Q: What does ML-r2SCAN give for K2LiAlF6 (space group Fm-3m)?
A: The energy of formation is -3.48 eV/atom.

Task: estimate the ML-r2SCAN result for Sc12Co3Ag4Ru3 (space group Fmmm).
Answer: energy of formation -0.35 eV/atom